| Compound | Theory | Remark | Work of separation (WoS) [J m⁻²] |
|---|---|---|---|
| DyH2(111)/Ti(0001) stack | ML-r²SCAN+rVV10 | this method failed a lab check | 2.5 |
| ZrN(100)/NiSi(011) stack, lattice match 4 | ML-r²SCAN+rVV10 | this method failed a lab check | 2.2 |
| Pd(111)/Ru(10-10) stack | ML-r²SCAN+rVV10 | this method failed a lab check | 4.8 |
| MgIn2S4(100)/PbS(100) stack | ML-r²SCAN+rVV10 | this method failed a lab check | 0.4 |
| P-31m Ta2N(0001) on F-43m GaAs(110) | ML-r²SCAN+rVV10 | this method failed a lab check | 3.1 |
| SrMg(100)/PbPo(111) stack | ML-r²SCAN+rVV10 | this method failed a lab check | 1.5 |
| CuMnAs(001)/Te2O5(100) stack | ML-r²SCAN+rVV10 | this method failed a lab check | 2.6 |
| I4/mmm In(101) on Pmn21 Ag3PS4(100), fit 3 | ML-r²SCAN+rVV10 | this method failed a lab check | 0.7 |